Estimates for ideal, clean interfaces

Task: estimate the ML-predicted r2SCAN+rVV10 result for tetragonal TiAlN2(001) [rock salt (100)]/CrB-type NiB(111).
Answer: work of separation (WoS) 2.6 J/m²

Q: What does ML-predicted r2SCAN+rVV10 give for tetragonal TiAl(001)/half-Heusler DyNiSb(100) (remark: this method failed a lab check: work of separation)?
A: The work of separation (WoS) is 3.3 J/m².